Machine-learning estimates for real and hypothetical materials (not first-principles results)

According to ML-DFT (r2SCAN), AgBGeS₄(301) [I4̄, #82] has a surface energy σ of 0.4 J m⁻².